ML estimates for materials that may not exist (not simulated directly)

According to ML-r²SCAN, the (013) surface of Sc5Pd6Cu (space group Immm) has a workfunction of 3.55 eV.